| formula | symmetry | method | formation energy from the elements [eV per atom] |
|---|---|---|---|
| Si2P2Pt | R-3m | ML-r2SCAN+D4 | -0.28 |
| Ga$_{4}$Sr$_{4}$Ba$_{6}$O$_{3}$ | P$\bar{6}$ | ML-r2SCAN+rVV10 | -1.23 |